Neural-network predictions for real and hypothetical materials (not calculations):

Rb2LiSb in Imma by ML-r2SCAN => shear wave velocity 1.47 km/s
MoO2Cl2 in C2/m by ML-r2SCAN => shear wave velocity 2.00 km/s
BaMg9In3 in C2/m by ML-r2SCAN => shear wave velocity 2.67 km/s
ScVB24 in R-3m by ML-r2SCAN => shear wave velocity 6.56 km/s
Cu11Au7Si2 in C2/m by ML-r2SCAN => shear wave velocity 1.60 km/s
CuMnGaSe3 in Cm by ML-r2SCAN => shear wave velocity 2.13 km/s
SnSeTe in P3m1 by ML-r²SCAN+rVV10 => shear wave velocity 1.61 km/s
Ag3TaTe2S2 in Cmm2 by ML-r2SCAN => shear wave velocity 1.36 km/s
CaHfNpSb3 in Cc by ML-r²SCAN+rVV10 => shear wave velocity 2.11 km/s
C26H28CdTa4O8 in P-1 by ML-r²SCAN+rVV10 => shear wave velocity 1.60 km/s
TlCu2Se2 in Fm-3m by ML-r2SCAN => shear wave velocity 1.46 km/s
Co16Ge7TeP8 in P21/c by ML-r2SCAN => shear wave velocity 3.58 km/s
Ru2GaAl in P4/mmm by ML-r2SCAN => shear wave velocity 3.50 km/s
SiPd2 in Fd-3m by ML-r2SCAN => shear wave velocity 2.42 km/s
Li2SO4 in Fddd by ML-r2SCAN => shear wave velocity 3.27 km/s
KBaMg2AgAs3 in P63mc by ML-r2SCAN => shear wave velocity 2.14 km/s
TiNi9Al2 in P4/mmm by ML-r2SCAN => shear wave velocity 3.65 km/s
Ti7SiBi8B3 in P-6m2 by ML-r2SCAN => shear wave velocity 2.02 km/s
Au4CoSn in F-43m by ML-r2SCAN => shear wave velocity 1.20 km/s
Ca4FeTe in C2/c by ML-r2SCAN => shear wave velocity 2.02 km/s
Mo3Zn8Ru in P3m1 by ML-r2SCAN => shear wave velocity 3.19 km/s
LiAlP2O7 in P21/c by ML-r2SCAN => shear wave velocity 4.74 km/s
BaAgY2Zn2 in P-3m1 by ML-r2SCAN => shear wave velocity 1.86 km/s
Yb2Bi3As5O20 in C2/c by ML-r2SCAN => shear wave velocity 2.45 km/s
Al2SbGa in Fm-3m by ML-r2SCAN => shear wave velocity 1.86 km/s
K4PbF6 in R-3c by ML-r2SCAN => shear wave velocity 1.85 km/s
CdAl2O4 in R-3 by ML-r2SCAN => shear wave velocity 2.95 km/s
NdFeZn4 in Cmcm by ML-r2SCAN => shear wave velocity 2.08 km/s
Li6Ga2H2Se7 in Pm by ML-r²SCAN+rVV10 => shear wave velocity 1.89 km/s
Li3Ca2CuSn2Te6Se2 in Amm2 by ML-r2SCAN => shear wave velocity 1.79 km/s
Ti9In5Ga2Ag2 in P4/mmm by ML-r2SCAN => shear wave velocity 2.94 km/s
Ti9SnSi2 in P4/mmm by ML-r2SCAN => shear wave velocity 3.51 km/s